# A fitted model's guesses for materials that may not exist

triclinic Ca₃MnNi₅PtRu (space group P1̄, triclinic) by ML-DFT-r2SCAN -> atomic volume 16 Å³/atom
Sc2Nb3VP6 (space group P63/mcm) by ML-DFT-PBEsol -> atomic volume 16 Å³/atom